Machine-learning estimates, not calculations

We ran surrogate HSE06 hybrid DFT on the Li-Si pair (LiHf–SiHf) in ferroelectric orthorhombic HfO$_{2}$ and found that its association energy (energy released on pairing) for neutral pair from neutral constituents is 1.31 eV.